Surrogate-model predictions for known or invented materials (not calculations).

Formula  Method  Remark  Predicted Tauc bandgap Eg [eV]
melt-quenched amorphous ZnBiOxNy (Zn:Bi = 94:6, O:N = 20:80)  ML-r²SCAN with HSE06's shift  a learned potential made the glass; this method failed a lab check  1.75
melt-quenched amorphous In₀.₂₆S₀.₇₄  ML-r²SCAN with HSE06's shift  a learned potential made the glass; this method failed a lab check  1.91
melt-quenched amorphous Mg₀.₅Te₀.₃Bi₀.₂  ML-r²SCAN with HSE06's shift  a learned potential made the glass; this method failed a lab check  1.57
melt-quenched amorphous Ta₀.₄₇Hf₀.₃₈Bi₀.₁₅O₂.₁₆  ML-r²SCAN with HSE06's shift  a learned potential made the glass; this method failed a lab check  4.48